Values estimated by a neural network for materials that may not exist.

According to ML-r2SCAN+U, BaVO3 (space group P21/m) (at 300 K) has a lattice thermal conductivity κ_l in the c direction of 2.41 W m⁻¹ K⁻¹.
At the ML-r2SCAN+U+rVV10 level, barium dioxide (space group C2/m) (at 300 kelvin) shows a lattice thermal conductivity κ_l in the c direction of 2.66 W m⁻¹ K⁻¹.